# Approximate values from a learned model

We ran ML-HSE06 + SOC on the InGaAs (In content 81.25%)/Al0.375Ga0.625As0.25Sb0.75 heterojunction (substrate: In0.625Al0.375As(001)) (remark: this method failed a lab check) and found that its electron barrier from the first layer into the second is 1.1 eV.

We ran ML-r²SCAN+rVV10 with HSE06 band edges on P42/mnm MgF2(110) on R-3 Ba2BiSbO6(0001) and found that its valence offset (film less substrate) is -6.3 eV.

We ran ML-r2SCAN meta-GGA on Rb4S2SiTe2 in Cmcm, #63 and found that its shear modulus is 7 GPa.

When MgB4(001) covered by Ag(111) is calculated with ML-r²SCAN+rVV10 (remark: this method failed a lab check), the work of separation is 2.0 J/m².

When Br3CdSb2Zn3 in P222_1, #17 is calculated with ML-r²SCAN+rVV10, the bulk modulus is 24 GPa.

When CrRu7 in Fm-3m, #225 is calculated with ML-r2SCAN meta-GGA, the estimated band gap is 0.0 eV.

We ran ML-r²SCAN+rVV10 on C95Ti5 glass (3.090 g/cc) (remark: a learned potential made the glass) and found that its Young's modulus is 649 GPa.

We ran ML-r²SCAN+rVV10 on single-layer MoSi2N4/Td-WTe2 and found that its unrelaxed work of separation is 0.3 J/m².

We ran ML-r²SCAN+rVV10 on PtSn(10-10) covered by SrHfO3(010) (remark: this method failed a lab check) and found that its work of separation is 1.0 J/m².

When CsAu3Se2 in P-3m1 is calculated with ML-DD-r²SCANH with spin-orbit coupling, the estimated band gap is 2.7 eV.

We ran ML-r2SCAN meta-GGA on Co51Hf31Zr18 glass (remark: a learned potential made the glass) and found that its formation energy is -0.1 eV/atom.

We ran ML-HSE06 + SOC on the Al0.6875Ga0.3125As0.4375P0.1875Sb0.375/SiGe (Ge content 56.25%) heterojunction (substrate: GaAs(110)) (remark: this method failed a lab check) and found that its electron barrier from the first layer into the second is 0.0 eV.

We ran ML-r²SCAN with HSE06's shift on amorphous In6S94 (remark: a learned potential made the glass; this method failed a lab check) and found that its estimated Tauc gap is 2.3 eV.

We ran ML-r2SCAN meta-GGA on the (001) facet of B4Ge3W in Amm2, #38 and found that its adsorption energy of H by r2SCAN is -0.4 eV.

When rhombohedral Ga2O3(10-11) covered by trigonal Si3N4(10-10) is calculated with ML-r²SCAN+rVV10 with HSE06 band edges, the valence offset (film less substrate) is 2.3 eV.

We ran ML-r2SCAN meta-GGA on ordered Si0.5Sn0.5GePtO6 in P2_1/c, #14 and found that its formation energy is -1.6 eV per atom.

When the (10-11) surface of PdGa5 in P-62m is calculated with ML-r2SCAN meta-GGA, the work function is 4.3 eV.

When Fe and Li on each other's sites in Li3ScFe2Te2O12 in P212121 (charge: 0) is calculated with ML-r²SCAN+U, the energy to exchange two nearby atoms is 1.0 eV.

We ran ML-r²SCAN+U on Ba2CuFeO6Pb2 in Pnc2, #30 and found that its mean electron effective mass is 1.0 electron masses.

When an amorphous AlPO4/AlGaAs2 stack is calculated with ML-r²SCAN with hybrid band edges (remark: a learned potential made the glass; this method failed a lab check), the electron barrier is 2.8 eV.

When the (10-1) facet of CaCrLa2O6 in P-1, #2 is calculated with ML-r2SCAN meta-GGA, the ionization potential is 4.1 eV.

We ran an ML model of a dielectric-dependent hybrid + SOC on the LaScO3/BaHf0.5Sn0.5O3 heterojunction (substrate: GdGaO3(001)) (remark: this method failed a lab check) and found that its electron barrier from the first layer into the second is 0.1 eV.

When Ag3Au9Ga3Sn9Sr2 in P-3m1, #164 is calculated with ML-r2SCAN meta-GGA, the plasma frequency is 4.4 eV.

When a film of Hf(0001) on SrO(110) is calculated with ML-r²SCAN+rVV10 with HSE06 band edges, the electron barrier is 0.5 eV.